Within ML-r2SCAN+rVV10, C$_{12}$H$_{19}$N$_{5}$O$_{2}$ (space group P$\bar{1}$, triclinic) is found to have a m$_{h}$* of 9 m_0.